Estimated by a model fitted to DFT

[ML-predicted r²SCAN+rVV10] film of Pd5B2 (100) on barium orthoplumbate (110) (remark: this method failed a lab check: work of separation): work of interfacial separation = 1.69 J/m2
[ML-predicted r²SCAN+rVV10] film of Ca3GeO (121) on BaB2Se6 (001): work of interfacial separation = 0.91 J/m2